# Output of a DFT surrogate for real and hypothetical materials (not simulated directly)

SiRh2In4 [R-3m] | ML-DFT (r2SCAN) | Im ε_inter at ħω = 2 eV: 13.2
ScTaPd [Imma] | ML-DFT (r2SCAN) | Im ε_inter at ħω = 2 eV: 23.4
La3YIr12 [P4/mmm] | ML-DFT (r2SCAN) | Im ε_inter at ħω = 2 eV: 25.0
CaRh4O2 [P42/mnm] | ML-DFT (r2SCAN) | Im ε_inter at ħω = 2 eV: 22.7